# Learned estimates of DFT results for known or invented materials (not calculations)

When the In4Sn5(11-20) surface (space group #156) is calculated with ML-r2SCAN meta-GGA, the surface energy γ is 0.40 J m⁻².